Estimated by a model fitted to DFT

Crystal  Symmetry  Case  Method  Remark  Result
GaP  F-43m  Cd_Ga–V_Ga pair carrying total charge -4, zinc-blende  ML-predicted r2SCAN  -  activation energy for migration 2.13 eV
BN  -  Pt in interstitial configuration, q = +2, zinc-blende  ML-estimated r2SCAN  -  energy barrier for diffusion (excluding formation) 2.05 eV
2H-WSe2  -  Mn_W-Ni_W pair  ML-HSE06  shallow levels aren't counted  transition level above valence band (-1/-2) 1.42 eV
wurtzite AlN  -  Fe-on-Al substitution with C at a site normally held by N as its nearest neighbour  ML-predicted HSE06  shallow levels aren't counted  transition level above valence band (-1/-2) 4.46 eV
C  -  Mo on C moving with a neighbouring V_C [-1], diamond-cubic  surrogate r2SCAN  -  migration enthalpy 8.13 eV
hexagonal La2O3  P-3m1  Se_O-V_O complex  ML-HSE06  -  binding energy of the +1 complex 0.48 eV
Ag  Fm-3m  Mg_Ag–V_Ag complex, fcc  estimated r2SCAN  -  rate-limiting migration barrier 0.57 eV
β-Si3N4  -  substitutional Mg on the Si site with an extra Li atom between lattice sites as its nearest neighbour  ML-HSE06  shallow levels aren't counted  transition level above valence band (0/-1) 0.77 eV
zinc-blende GaSb  -  Cd replacing a Ga atom next to Sr on the Ga site  ML-predicted HSE06  shallow levels aren't counted  ε(-1/-2) − E_V 0.23 eV
SnO2  P42/mnm  Mo migration by the interstitial mechanism, rutile, charge +4  ML-r2SCAN  -  energy barrier for diffusion (excluding formation) 1.44 eV
zincite (ZnO)  -  one S atom in place of a host O atom in the first coordination shell of the N-on-O substitution  estimated HSE06  -  complex binding energy with E_F at the valence band's top 0.54 eV
GaAs  F-43m  C migration by the interstitial mechanism, zinc-blende, charge -2  ML-estimated HSE06  -  hopping barrier for long-range diffusion 1.1 eV
β-Ga2O3  -  complex of Fe occupying one Ga site and a single P atom replacing Ga at nearest-neighbour separation  ML-HSE06  shallow levels aren't counted  transition level above valence band (+2/+1) 2.85 eV
germanium  -  Cu substituting Ge and migrating via a Ge vacancy with charge +1  ML-predicted r2SCAN  -  migration barrier 0.81 eV
InGaZnO4  P2/m  first-neighbour pair formed by an extra Li atom between lattice sites and an interstitial Be atom, an ordered alloy  surrogate HSE06  shallow levels aren't counted  energy of the +3/+1 transition below the conduction band bottom 0.02 eV
HfZrO4  Pc  nearest-neighbor pair of a H_i interstitial and Ca at a Zr site, an ordered alloy  surrogate HSE06  shallow levels aren't counted  (-1/-3) level measured from the valence band maximum 4.23 eV
rhombohedral LaAlO3  -  B on La's site next to Zn on La's site  ML-estimated HSE06  -  binding energy for E_F pinned at mid-gap 0.51 eV
wurtzite GaN  P63mc  nearest-neighbour configuration of a single Se atom replacing N and Sc at a site normally held by Ga  ML-estimated HSE06  -  binding energy with the Fermi level at the valence band's top -0.03 eV
wurtzite BeO  -  complex of the O_Be substitutional defect and one N atom in an interstitial position at nearest-neighbour separation  ML-predicted HSE06  shallow levels aren't counted  transition level below conduction band (0/-1) 5.58 eV
bixbyite Sc2O3  -  phosphorus atom occupying an oxygen site next to a phosphorus atom occupying a scandium site  estimated HSE06  -  complex binding energy, P_O(+1) + P_Sc(+2) → P_O–P_Sc(+3) 1.58 eV
zinc-blende ZnSe  -  substitutional Ga on the Zn site next to a single Ni atom replacing Zn  surrogate HSE06  -  stabilization energy of the pair in Ga_Zn(+1) + Ni_Zn(-2) → Ga_Zn–Ni_Zn(-1) 0.7 eV
Cu  Fm-3m  Sb_Cu bound to a nearest-neighbour Cu vacancy, fcc  ML-predicted r2SCAN  -  migration barrier 0.81 eV
rutile GeO2  P42/mnm  Mg on the Ge site next to a K interstitial  ML-estimated HSE06  -  charge-conserving binding energy for Mg_Ge(-2) + K_i(+1) → Mg_Ge–K_i(-1) 1.18 eV
LiTaO3  -  interstitially diffusing Co carrying total charge +3, rhombohedral  surrogate HSE06  -  energy barrier for diffusion (excluding formation) 2.47 eV
m-ZrO2  -  O monovacancy immediately neighbouring the Zr vacancy  ML-estimated HSE06  shallow levels aren't counted  transition level above valence band (+2/+1) 1.17 eV
CuAu-type InGaAs2  -  Ca_Ga-Ca_In pair, an ordered alloy  ML-predicted HSE06  shallow levels aren't counted  0/-1 level below the conduction band minimum 0.56 eV
baddeleyite-type HfO2  -  first-neighbour pair formed by one K atom in an interstitial position and one Ag atom in place of a host Hf atom  ML-HSE06  shallow levels aren't counted  thermodynamic charge transition level (+1/0) from the valence band 0.53 eV
α-SnO  -  Be on the Sn site beside Al in place of one Sn atom  ML-HSE06  -  binding energy of the 0 complex 0.23 eV
zinc-blende InP  -  complex of a Fe atom occupying an In site and substitutional Li on the In sublattice  ML-predicted HSE06  -  pair binding energy (Fe_In(0) + Li_In(-2) → Fe_In–Li_In(-2)) 0.04 eV
fluorite CeO2  -  complex of rhenium substituting for cerium and an iron interstitial  surrogate HSE06  -  charge-conserving binding energy for Re_Ce(+3) + Fe_i(+3) → Re_Ce–Fe_i(+6) -0.78 eV
4H-SiC  -  substitutional Cu on the C sublattice diffusing with a C vacancy with charge +1  ML-r2SCAN  -  migration barrier 3.78 eV
zinc-blende ZnS  F-43m  Cl on S's site next to N on S's site  ML-HSE06  -  charge-neutral pair binding energy 3.64 eV